formula, space group, case, functional, remark, (0/+) defect level above the top of the valence band [eV]
Ga2Si2O7, P21/c, lead substituting for gallium, ML-r2SCAN with HSE06 band edges, further charges may be stable, 2.32
strontium calcium phosphide (SrCa2P2), P-3m1, nitrogen substituting for phosphorus, ML-r2SCAN+rVV10 with HSE06 band edges, further charges may be stable, 0.23
Ba3(BO3)P, P63/mmc, O vacancy, ML-r2SCAN with HSE06 band edges, further charges may be stable, 0.85
Tm2GaSnTe2S3, I-42d, interstitial Te, ML-DD-RSH-CAM, further charges may be stable; 4f levels left out, 0.43
ordered ZnSe0.875Te0.125, F-43m, tellurium-on-zinc antisite defect, ML-HSE06, further charges may be stable, 0.66
PtS2N2, R-3m, interstitial gallium atom, ML-DD-RSH-CAM, further charges may be stable, 1.96
ZnAs2O4, P21/c, Cl on O's site, ML-r2SCAN+rVV10 with HSE06 band edges, further charges may be stable, 3.17
Na2GeN2, I4/mmm, native nitrogen interstitial, ML-HSE06, further charges may be stable, 1.15
NbO(AsO4), P4/n, sulfur substituting for oxygen, ML-r2SCAN with HSE06 band edges, further charges may be stable, 2.27
Zn3Te2Se, Cc, aluminum substituting for zinc, ML-HSE06, further charges may be stable, 2.22
Ba9Ra3Sb4As4, P63/mmc, Sb vacancy, ML-HSE06, further charges may be stable, 1.18
BS, R-3m, Br on S's site, ML-r2SCAN+rVV10 with HSE06 band edges, further charges may be stable, 1.72
Al4GeO7, Pmn21, cobalt substituting for germanium, ML-r2SCAN with HSE06 band edges, further charges may be stable, 0.95
MnPuCl6, C2/m, interstitial Pu, ML-r2SCAN+rVV10 with HSE06 band edges, further charges may be stable, 1.81
Sc2Se3, C2/m, Hf on Sc's site, ML-r2SCAN with HSE06 band edges, further charges may be stable, 1.39
potassium sodium indium arsenide (K2NaInAs2), Ibam, sodium-on-indium antisite defect, ML-HSE06, further charges may be stable, 0.16